Machine-learning estimates for possibly hypothetical materials (not simulated directly)

[ML-r2SCAN+rVV10 and r2SCAN] NiCuYS4 in P-1, no. 2: highest polar longitudinal frequency = 421 cm-1
[ML-r2SCAN+U] Ga2MnTiBa4O10 in Pnma, no. 62, temp. 300 K: lattice thermal conductivity = 2.0 W/(m K)